Machine-learning estimates, not calculations

ML-estimated r2SCAN+rVV10 gives tetragonal CoGa$_{3}$ (111) grown on B2 YAg (111) a work per unit area to separate the interface into two free surfaces of 2.87 J/m2. ML-estimated r2SCAN+rVV10 predicts that β′-TaRu (110) grown on rhombohedral As (0001) has a work per unit area to separate the interface into two free surfaces of 2.29 J/m2. ML-estimated r2SCAN+rVV10 gives C15 ZrW$_{2}$ (111) grown on chalcopyrite-type CuPN$_{2}$ (100) (remark: this method failed a lab check: work of separation) a work per unit area to separate the interface into two free surfaces of 5.34 J/m2. ML-estimated r2SCAN+rVV10 predicts that L21 Co$_{2}$MnAl (100) grown on tetragonal InGaAs$_{2}$ (100) [zincblende (110)] (remark: this method failed a lab check: work of separation) has a work per unit area to separate the interface into two free surfaces of 2.29 J/m2. ML-estimated r2SCAN+rVV10 gives rutile IrO$_{2}$ (100) grown on orthorhombic Sb$_{2}$S$_{3}$ (100) (remark: this method failed a lab check: work of separation) a work per unit area to separate the interface into two free surfaces of 1.33 J/m2. ML-estimated r2SCAN+rVV10 gives tetragonal HfO$_{2}$ (101) grown on orthorhombic KAuO$_{2}$ (011) a work per unit area to separate the interface into two free surfaces of 1.08 J/m2. ML-estimated r2SCAN+rVV10 gives hcp Os (0001) grown on wurtzite CuI (0001)B (remark: this method failed a lab check: work of separation) a work per unit area to separate the interface into two free surfaces of 1.68 J/m2. ML-estimated r2SCAN+rVV10 gives Pbam Y4C5(100) on I41/amd TiO2(112) (remark: this method failed a lab check: work of separation) a work per unit area to separate the interface into two free surfaces of 1.58 J/m2. ML-estimated r2SCAN+rVV10 predicts that R3m ZrCl2(0001) on P42/mnm GeO2(100) has a work per unit area to separate the interface into two free surfaces of 0.39 J/m2. ML-estimated r2SCAN+rVV10 predicts that aragonite-type LaBO$_{3}$ (101) grown on tetragonal ZnP$_{2}$ (001) has a work per unit area to separate the interface into two free surfaces of 0.96 J/m2. ML-estimated r2SCAN+rVV10 predicts that hexagonal YCu$_{5}$ (0001) grown on c-BN (111)A (remark: this method failed a lab check: work of separation) has a work per unit area to separate the interface into two free surfaces of 2.76 J/m2. ML-estimated r2SCAN+rVV10 predicts that P-62m Pt2Ge(10-10) on I4/m Hf5Te4(100) has a work per unit area to separate the interface into two free surfaces of 2.09 J/m2. ML-estimated r2SCAN+rVV10 predicts that cubic CoSi$_{2}$ (111) grown on hexagonal NbSi$_{2}$ (0001) has a work per unit area to separate the interface into two free surfaces of 3.02 J/m2. ML-estimated r2SCAN+rVV10 gives rhombohedral Bi$_{2}$Te$_{3}$ (0001) grown on cubic Li$_{2}$Te (111) a work per unit area to separate the interface into two free surfaces of 0.36 J/m2. ML-estimated r2SCAN+rVV10 predicts that the Mo$_{2}$C (101)/Au (001) interface (remark: this method has passed no lab check, and failed one on pairs that react) has a reversible work per unit area to separate the interface into two free surfaces of 3.03 J/m2. ML-estimated r2SCAN+rVV10 gives cubic ScS (100) grown on chalcopyrite CuAlTe$_{2}$ (001) (remark: this method failed a lab check: work of separation) a work per unit area to separate the interface into two free surfaces of 0.44 J/m2. ML-estimated r2SCAN+rVV10 gives TiSi$_{2}$ (021) [Cmcm] grown on fcc Co (111) a work per unit area to separate the interface into two free surfaces of 3.68 J/m2. ML-estimated r2SCAN+rVV10 predicts that trigonal Ti$_{6}$O (0001) grown on cubic MgS (100) (remark: this method failed a lab check: work of separation) has a work per unit area to separate the interface into two free surfaces of 1.89 J/m2. ML-estimated r2SCAN+rVV10 predicts that I4/m Ti4O5(101) on Im-3m W(110) has a work per unit area to separate the interface into two free surfaces of 4.14 J/m2. ML-estimated r2SCAN+rVV10 predicts that cubic FeCo (110) grown on orthorhombic Al$_{2}$TiO$_{5}$ (010) (remark: this method failed a lab check: work of separation) has a work per unit area to separate the interface into two free surfaces of 1.63 J/m2. ML-estimated r2SCAN+rVV10 gives cubic CoGa (111) grown on monoclinic NbSe$_{3}$ (001) a work per unit area to separate the interface into two free surfaces of 1.9 J/m2. ML-estimated r2SCAN+rVV10 gives tetragonal Ti$_{2}$N (111) grown on tetragonal Cu$_{2}$ZnSiTe$_{4}$ (103) (remark: this method failed a lab check: work of separation) a work per unit area to separate the interface into two free surfaces of 2.34 J/m2. ML-estimated r2SCAN+rVV10 gives orthorhombic InI (010) grown on cubic CdTe (110) a work per unit area to separate the interface into two free surfaces of 0.25 J/m2. ML-estimated r2SCAN+rVV10 predicts that cubic ScPtSb (110) grown on orthorhombic SnS (100) has a work per unit area to separate the interface into two free surfaces of 0.99 J/m2. ML-estimated r2SCAN+rVV10 gives tetragonal Ta$_{3}$B$_{2}$ (100) grown on hexagonal Ti$_{2}$GaC (10$\bar{1}$0) a work per unit area to separate the interface into two free surfaces of 3.28 J/m2. ML-estimated r2SCAN+rVV10 gives Pm-3m TmIn3(111) on Pm-3m HfRu(100) a work per unit area to separate the interface into two free surfaces of 3.44 J/m2. ML-estimated r2SCAN+rVV10 predicts that CrB-type TaB (010) grown on P-AuBr (001) (remark: this method failed a lab check: work of separation) has a work per unit area to separate the interface into two free surfaces of 2 J/m2. ML-estimated r2SCAN+rVV10 gives tetragonal VNi$_{3}$ (001) grown on cubic ZrMo$_{2}$ (110) a work per unit area to separate the interface into two free surfaces of 4.71 J/m2. ML-estimated r2SCAN+rVV10 gives orthorhombic Ti$_{9}$Se$_{2}$ (010) grown on hexagonal Nb$_{3}$S$_{4}$ (11$\bar{2}$0) a work per unit area to separate the interface into two free surfaces of 1.63 J/m2. ML-estimated r2SCAN+rVV10 predicts that body-centered tetragonal In (101) grown on fcc Pt (100) has a work per unit area to separate the interface into two free surfaces of 3.86 J/m2. ML-estimated r2SCAN+rVV10 gives hexagonal Co (10$\bar{1}$0) grown on orthorhombic BiInO$_{3}$ (010) (remark: this method failed a lab check: work of separation) a work per unit area to separate the interface into two free surfaces of 1.72 J/m2. ML-estimated r2SCAN+rVV10 gives hexagonal LiPd (10$\bar{1}$0) grown on tetragonal LaOCl (001) (remark: this method failed a lab check: work of separation) a work per unit area to separate the interface into two free surfaces of 0.72 J/m2.